{"compound": "Cl impurity in Al at T = 550 K", "method": "ML-r2SCAN", "ΔG_seg (bulk → GB) [eV]": -1.41}
{"compound": "I in Al at 850 K", "method": "ML-r2SCAN", "ΔG_seg (bulk → GB) [eV]": -1.76}
{"compound": "Zr impurity in Al at T = 800 K", "method": "ML-r2SCAN", "ΔG_seg (bulk → GB) [eV]": -0.43}
{"compound": "Y impurity in Ta at T = 600 K", "method": "ML-r2SCAN", "ΔG_seg (bulk → GB) [eV]": -0.96}
{"compound": "Ba impurity in Mo at T = 400 K", "method": "ML-r2SCAN", "ΔG_seg (bulk → GB) [eV]": -2.55}
{"compound": "P in Al at 750 K", "method": "ML-r2SCAN", "ΔG_seg (bulk → GB) [eV]": -0.57}
{"compound": "Be impurity in Ni at T = 700 K", "method": "ML-r2SCAN", "ΔG_seg (bulk → GB) [eV]": -0.38}
{"compound": "Fe impurity in Pd at T = 400 K", "method": "ML-r2SCAN", "ΔG_seg (bulk → GB) [eV]": -0.09}